Values estimated by a neural network for materials that may not exist.

rhombohedral WV3Mg2 in R-3m by ML-DFT (r2SCAN) => logarithmic volume derivative of the magnetic moment 7.4
orthorhombic GdMnMg2Te5 in Cmc2_1 by ML-r²SCAN+rVV10 => logarithmic volume derivative of the magnetic moment 0.2
tetragonal RhIrTiHo in I4/m by ML-DFT (r2SCAN) (remark: 4f moments left out) => logarithmic volume derivative of the magnetic moment 4.0
rhombohedral ordered Cs2K0.5Na0.5FeF6 in R-3m by ML-r²SCAN+U => logarithmic volume derivative of the magnetic moment 0.0
NaNiScF6 in P-31c by ML-r²SCAN+U => logarithmic volume derivative of the magnetic moment 0.0
monoclinic IrNi3CoAl3Zr2 in C2/m by ML-DFT (r2SCAN) => logarithmic volume derivative of the magnetic moment 2.6
KRb2Ti6VO3F21 in R-3m by ML-r²SCAN+U => logarithmic volume derivative of the magnetic moment 0.0
hexagonal Fe3ErGe2 in P6/mmm by ML-DFT (r2SCAN) (remark: 4f moments left out) => logarithmic volume derivative of the magnetic moment 0.9
orthorhombic CrRuS4 in Cmmm by ML-r²SCAN+U => logarithmic volume derivative of the magnetic moment 1.0
tetragonal Ca8Ni3As2Pt3Au12 in P4/mmm by ML-DFT (r2SCAN) => logarithmic volume derivative of the magnetic moment 4.4
orthorhombic Ir2CoGd2 in Immm by ML-DFT (r2SCAN) => logarithmic volume derivative of the magnetic moment 0.2
ScFe2Mn9 in C2/m by ML-DFT (r2SCAN) => logarithmic volume derivative of the magnetic moment 1.0
CaZn2Cr2Co2Rh3 in P-4m2 by ML-DFT (r2SCAN) => logarithmic volume derivative of the magnetic moment 1.0
tetragonal Mn4NdGe4Si4 in I4/mmm by ML-DFT (r2SCAN) (remark: 4f moments left out) => logarithmic volume derivative of the magnetic moment 2.4
orthorhombic WRu2SnO8 in Cmmm by ML-r²SCAN+U => logarithmic volume derivative of the magnetic moment 0.8
monoclinic TiMoCa2O6 in C2/m by ML-r²SCAN+U => logarithmic volume derivative of the magnetic moment 0.3